compound; symmetry; theory; resistivity times mean free path along worst axis [×10⁻¹⁶ Ω m²]
Ba2Ag9Pd; P4/mmm; ML-r2SCAN; 29
intermetallic CoFe12La3; P4/mmm; ML-r2SCAN; 31
LaCuMg2; I4/mmm; ML-r2SCAN; 25
nickel chromium germanide (Ni2CrGe); P4/mmm; ML-r2SCAN; 30